Estimated by a model fitted to DFT

{"compound": "FeNi3 (100) deposited on BaTe (100)", "method": "ML-estimated r²SCAN+rVV10", "remark": "this method failed a lab check: work of separation", "interfacial work of separation [J/m^2]": 1.39}